Machine-learning estimates, not calculations

wurtzite aluminum nitride in P6_3mc, No. 186, vanadium interstitial defect next to a Ti dopant on an Al site | surrogate HSE06 (remark: shallow levels aren't counted) | transition level above valence band (0/-1): 4.93 eV
cubic diamond (C), tin in place of one carbon atom paired with an extra, interstitial cobalt atom | ML-predicted HSE06 (remark: shallow levels aren't counted) | E(0/-1) − E_VBM: 4.11 eV
Hf0.5Zr0.5O2 in hafnia's polar orthorhombic form, with Hf and Zr in alternate (001) planes, one Sc atom in place of a host Hf atom and the Zr_i defect on neighbouring sites | estimated HSE06 (remark: shallow levels aren't counted) | ε(-1/-2) above the valence band maximum: 5.14 eV
A-type La2O3, Sr on La's site next to Zn on La's site | surrogate HSE06 (remark: shallow levels aren't counted) | energy of the -1/-2 transition above the valence band top: 1.05 eV
2H-WS2 in P63/mmc, Ge_W-Mo_W complex | surrogate HSE06 (remark: shallow levels aren't counted) | ε(-1/-2) referenced to the valence band edge: 0.71 eV
zinc-blende InP in F-43m, As at a site normally held by In immediately neighbouring substitutional Cd on the In site | ML-estimated HSE06 (remark: shallow levels aren't counted) | +1/0 level relative to the VBM: 0.9 eV
germanium, P substituting for Ge beside substitutional Br on the Ge sublattice | estimated HSE06 (remark: shallow levels aren't counted) | thermodynamic charge transition level (+1/0) from the valence band: 0.57 eV
alpha-GaN, magnesium replacing a gallium atom paired with an O_i interstitial | surrogate HSE06 (remark: shallow levels aren't counted) | ε(+1/0) referenced to the valence band edge: 0.21 eV
α-quartz SiO2, nearest-neighbor pair of a Fe atom occupying a Si site and As at a Si site | surrogate HSE06 (remark: shallow levels aren't counted) | transition level for 0/-2 relative to the VBM: 5.34 eV
tetragonal SrTiO3, nearest-neighbour pair of one In atom in place of a host Sr atom and Fe at an interstitial site | estimated HSE06 (remark: shallow levels aren't counted) | ε(+4/+3) referenced to the valence band edge: 1.07 eV
cubic Y2O3 in Ia-3, nearest-neighbor pair of hafnium replacing an yttrium atom and gallium substituting for yttrium | estimated HSE06 (remark: shallow levels aren't counted) | ε(-1/-2) − E_V: 5.5 eV
β-Ga2O3, F on the O site paired with Mo in place of one Ga atom | surrogate HSE06 (remark: shallow levels aren't counted) | transition level above valence band (+4/+3): 0.96 eV
HfO2 in Pca21, complex of a strontium atom occupying a hafnium site and a lithium interstitial | ML-HSE06 (remark: shallow levels aren't counted) | E(+2/+1) − E_VBM: 0.56 eV
α-Al2O3, nearest-neighbor pair of a Ni atom at an interstitial site and Ga on the Al site | ML-predicted HSE06 (remark: shallow levels aren't counted) | 0/-2 thermodynamic level (from VBM): 7.15 eV
4H-SiC, Ga occupying one C site next to Ga at a site normally held by Si | ML-HSE06 (remark: shallow levels aren't counted) | (0/-1) level measured from the valence band maximum: 1.4 eV
wurtzite ZnO, nearest-neighbour configuration of La occupying one Zn site and N occupying one O site | estimated HSE06 (remark: shallow levels aren't counted) | ε(+1/0) above the valence band maximum: 0.91 eV